Formula; Space group; Functional; Result
Ba4Ta2O9; P321; ML-HSE06; predicted bandgap 5.47 eV
Li2CaMo6Se8(001) slab; P-1; ML-r²SCAN; surface formation energy 0.46 J/m2